monolayer HfS2 on Ti(0001) by ML-r²SCAN+rVV10 -> unrelaxed W<sub>sep</sub> 3.16 J/m²